Surrogate-model predictions

| compound | functional | remark | work per unit area to separate the interface into two free surfaces [J/m²] |
|---|---|---|---|
| I4/mcm Ta2Si (101)/P4mm PbTiO3 (100) stack | ML-estimated r2SCAN+rVV10 | this method failed a lab check: work of separation | 2.4 |